For comparison, Si₀.₀₃Ge₀.₉₇O₂ has an ML-estimated elastic constant C33 of 158 GPa.
The ML-estimated electronic dielectric constant associated with Fe3CuNb2O9 is 5.9.
F0.04H0.96 has an ML-estimated elastic constant c11 of 2.06 GPa at room temperature.
The ML-estimated Debye temperature of Pt0.51Pd0.49 takes the value 240 kelvins.
The room-temperature ML-estimated Young's modulus for Ti₀.₃₈V₀.₆₂C is approximately 514 gigapascals.
In addition, the ML-estimated band gap of In₀.₄Al₀.₆Sb is 1.2 electron volts.
entry: Hg1 I3 Rb1 | ML-estimated energy gap | 2.4 eV
% CuP₁.₅As₀.₅O₆: ML-estimated band gap = 3.0 eV
Near room temperature, the ML-estimated elastic modulus of NaTl3SeO3 is 29.8 GPa.
The ML-estimated volume per atom of Ag1 Li2 Ni3 O12 P3 is 10.44 Å³.
If I recall correctly, SrCu2Te2 has an ML-estimated lattice thermal conductivity of 1.39 W/(m K).
We study Cu2 Ge1 Ni1 S4, whose ML-estimated mean atomic volume is 17.7 Å³.